Estimated by a model fitted to DFT

{"formula": "Ni2Si(100) on top of ZnWO4(110)", "xc": "ML-r2SCAN+rVV10", "remark": "this method failed a lab check: work of separation", "ideal work of separation (W_sep) [J/m2]": 1.63}
{"formula": "ZrTe(10-11) on top of Al(100)", "xc": "ML-r2SCAN+rVV10", "ideal work of separation (W_sep) [J/m2]": 2.08}
{"formula": "hexagonal BN(0001) on top of Sc2Se3(001)", "xc": "ML-r2SCAN+rVV10", "ideal work of separation (W_sep) [J/m2]": 0.28}
{"formula": "TmAu(111) on top of LaP(100)", "xc": "ML-r2SCAN+rVV10", "remark": "this method failed a lab check: work of separation", "ideal work of separation (W_sep) [J/m2]": 1.66}